Estimates, from a fitted model

# ML-estimated melting point [K]; ML-estimated coefficient of linear thermal expansion [10⁻⁶/K]
Tm-Al-Ru compound Tm26Al9Ru8: 1363 11.8
sodium cerium oxide Na8CeO6: 1287 22.2
Ho-Ga-Ru compound Ho26Ga9Ru8: 1287 11.4
gadolinium ruthenium phosphide Gd26Ru8P9: 1464 10.5
TlBr3: 427 34.5
ErFeBi: 1577 11.8
phosphorus pentachloride (PCl5): 252 33.6
Nd26In9Fe8: 1018 13.1
BaSn9Co2: 891 16.2
CsH3Br4: 325 40.6
tantalum thallium oxide TaTl3O4: 987 21.1
potassium dysprosium antimonide K3DySb2: 1164 25.1
cesium niobium selenide Cs0.4512Nb0.6768Se2: 1159 21.6
CdCoGeP3: 1101 8.6
Hf2Co9Bi6Te3Se6: 1218 13.2
SrNbRe2Bi3O15: 1228 9.8
Ta3Se4: 1756 10.9
Mg9B31: 2056 7.1
Hf-Ir compound Hf2Ir: 2241 7.8
copper(II) iodide (CuI2): 649 23.0
mercury germanide HgGe: 458 24.7
FeIn(BO3)2: 1539 6.5
Cu-La-Ga compound CuLaGa: 1139 13.9
GdN4: 1138 18.7
CsSnSeN: 969 19.6
InCl3 (C2/m): 680 29.3
Ta-Ru compound Ta4Ru (I4/m, #87): 2584 6.9
nickel copper iodide Ni0.9Cu0.1I2: 818 22.7
In2Bi0.92Al0.08: 397 20.7
potassium lanthanum bromide K3LaBr6: 895 32.6
Mn-Cu compound MnCu: 1332 15.6
lutetium hafnium nitride LuHfN2: 3481 7.5